Within ML-r²SCAN, quasi-harmonic to first order, AgF (silver fluoride) [Cm] is found to have an α_V/3 at room temperature (r2SCAN) of 19.4 10⁻⁶/K.
the a-Mg₀.₉Ta₀.₁O₀.₇N₀.₃/ML MoS₂ heterojunction was studied in ML-r²SCAN with hybrid band edges (remark: a learned potential made the glass; this method failed a lab check), where its conduction band discontinuity (barrier for electrons) equals 2.32 eV.